Surrogate-model predictions

ML-predicted r²SCAN+rVV10 run on Imm2 Cu2SnTe3(101) on Pmn21 Cu3PSe4(010) (remark: this method failed a lab check: work of separation) finished: interface separation energy = 0.6 J m⁻²
ML-predicted r²SCAN+rVV10 run on I41/amd Sn(110) on I4/m Hf5Te4(110) finished: interface separation energy = 1 J m⁻²
ML-predicted r²SCAN+rVV10 run on Pm-3m CoAl (111)/P6_3/mmc Ti3Al (0001) stack finished: interface separation energy = 4.9 J m⁻²
ML-predicted r²SCAN+rVV10 run on Fm-3m Pd (100)/Fm-3m RbH (110) stack (remark: this method failed a lab check: work of separation) finished: interface separation energy = 1.7 J m⁻²
ML-predicted r²SCAN+rVV10 run on P-3m1 Ti2O (10-10)/Cmc2_1 Ge2ON2 (110) stack (remark: this method failed a lab check: work of separation) finished: interface separation energy = 4.4 J m⁻²
ML-predicted r²SCAN+rVV10 run on P6/mmm ZrB2 (10-11)/C2/m NbAs2 (10-1) stack finished: interface separation energy = 1.9 J m⁻²
ML-predicted r²SCAN+rVV10 run on Zr(0001) on TiSi2(111) (C49 structure) (remark: this method has passed no lab check, and failed one on pairs that react) finished: work of interfacial separation per unit area = 3.9 J m⁻²
ML-predicted r²SCAN+rVV10 run on P6_3/mmc Pt2Si3 (0001)/P6_3mc InN (10-10) stack (remark: this method failed a lab check: work of separation) finished: interface separation energy = 2.5 J m⁻²
ML-predicted r²SCAN+rVV10 run on Sb (0001)/YB2 (10−11) interface (remark: this method has passed no lab check, and failed one on pairs that react) finished: work of interfacial separation per unit area = 1.2 J m⁻²
ML-predicted r²SCAN+rVV10 run on P4/mmm Sr2Nb5O9 (001)/P-3m1 SrZn2As2 (10-11) stack (remark: this method failed a lab check: work of separation) finished: interface separation energy = 1.1 J m⁻²
ML-predicted r²SCAN+rVV10 run on Pm-3m PdCu3 (111)/P2_1/m HfSe3 (001) stack (remark: this method failed a lab check: work of separation) finished: interface separation energy = 1.3 J m⁻²
ML-predicted r²SCAN+rVV10 run on I4_1/amd Sn (110)/Cmcm V2B3 (111) stack finished: interface separation energy = 2.1 J m⁻²